Estimates, from a fitted model

compound | ML-estimated bandgap [electron volts]
Zn<sub>6</sub>Sn<sub>7</sub>Se<sub>14</sub>S<sub>6</sub>: 1.81
ZnGa<sub>1.6</sub>Fe<sub>0.4</sub>O<sub>4</sub> (zinc gallium iron oxide): 2.97
La4AlSbS9: 2.30
Nd<sub>1.95</sub>Mn<sub>0.05</sub>TeO<sub>2</sub>: 2.29
ordered Cs<sub>2.5</sub>Na<sub>0.5</sub>O<sub>2</sub>: 1.97
Zn<sub>0.8</sub>Ga<sub>0.2</sub>P<sub>0.15</sub>S<sub>0.85</sub>: 2.81
NaScGe1.4Si0.6O6: 5.45
Sn<sub>2</sub>Sb<sub>3</sub>Se<sub>7</sub>I: 1.11